A fitted model's guesses

orthorhombic Al$_2$Ni$_7$Sn$_3$ in Cmmm, #65 / ML-r²SCAN / imaginary part of the interband dielectric function at 3 eV 10